# Output of a DFT surrogate for materials that may not exist

compound, functional, remark, predicted Tauc gap [eV]
amorphous Ge41Sb14Se45, ML-r²SCAN with HSE06's shift, a learned potential made the glass; this method failed a lab check, 0.69